| Crystal | Symmetry | Functional | Im ε_inter at ħω = 1 eV |
|---|---|---|---|
| AlPt6Zr3 | P1, no. 1 | ML-r2SCAN | 35 |
| TaAu3S8 | R-3m | ML-r²SCAN+rVV10 | 7 |
| La3YAg8As8 | C2/m, no. 12 | ML-r2SCAN | 11 |
| MnZn5Ir6Au2 | C2/m, no. 12 | ML-r2SCAN | 48 |
| BaRh2As | Pnma, no. 62 | ML-r2SCAN | 25 |
| HfCo2Zn | Fm-3m, no. 225 | ML-r2SCAN | 32 |
| Mg13Sc4Zn24Au15 | P-3m1, no. 164 | ML-r2SCAN | 52 |
| Ti6PdGe | Pm-3, no. 200 | ML-r2SCAN | 57 |
| Gd7TaSi21Pd36 | P-62m, no. 189 | ML-r2SCAN | 36 |
| Mn3Ga4 | C2/m, no. 12 | ML-r2SCAN | 39 |
| Mg2AgCo3 | Pmm2, no. 25 | ML-r2SCAN | 30 |
| TiPdAlSb | I-4m2 | ML-r2SCAN | 33 |